Q: What does ML-r²SCAN give for BaGe$_{2}$Ir$_{2}$O$_{12}$Sr in C2/c, No. 15?
A: The isotopically pure average lattice thermal conductivity at 300 K (r2SCAN, BTE) is 3.9 W/m·K.

Q: What does ML-r2SCAN+rVV10 give for AlBi₇S₄Se₈ in R3̄m, #166?
A: The isotopically pure average lattice thermal conductivity at 300 K (r2SCAN, BTE) is 1.32 W/m·K.

Q: What does ML-r2SCAN+rVV10 give for the barium copper indium phosphide BaCuInP$_{2}$ in C2/m, No. 12 (at 300 K)?
A: The k$_{L}$ (no isotope scattering) is 2.68 W/m·K.

Task: estimate the ML-r2SCAN+rVV10 result for the copper magnesium indium sulfide CuMg$_{2}$InS$_{4}$ in Cm, No. 8.
Answer: isotopically pure average lattice thermal conductivity at 300 K (r2SCAN, BTE) 4.6 W/m·K

Task: estimate the ML-r2SCAN+rVV10 result for the rubidium bismuth telluride RbBiTe$_{2}$ in R$\bar{3}$m, No. 166 (at 300 K).
Answer: k$_{L}$ (no isotope scattering) 1.27 W/m·K

Task: estimate the ML-r2SCAN+rVV10 result for Br$_{8}$I$_{7}$LiTi$_{7}$ in Pna2$_{1}$, No. 33 (temperature: 300).
Answer: isotopically pure average lattice thermal conductivity at 300 K (r2SCAN, BTE) 1.20 W/m·K

Q: What does ML-r2SCAN+rVV10 give for Cs2MgGeTe4 in Cm (at 300 K)?
A: The k$_{L}$ (no isotope scattering) is 0.40 W/m·K.

Task: estimate the ML-r²SCAN result for Bi$_{7}$Ge$_{8}$RhTe$_{20}$ in P3m1, No. 156 (temperature: 300).
Answer: isotopically pure average lattice thermal conductivity at 300 K (r2SCAN, BTE) 0.99 W/m·K